Approximate values from a learned model for real and hypothetical materials (not first-principles results).

With ML-HSE06 with spin–orbit coupling, we obtain for In0.75Ga0.25As0.4375P0.5625/Al0.5625Ga0.4375As0.4375Sb0.5625 on In0.75Al0.25As(001) (remark: this method failed a lab check) an electron barrier from the first layer into the second of 0.9 eV.

Calculations on the GaAs1−xPx (x = 0.6875)/In0.125Ga0.875As0.6875P0.3125 interface on GaAs(110) with ML-HSE06 with spin–orbit coupling (remark: this method failed a lab check) yield an electron barrier from the first layer into the second of -0.2 eV.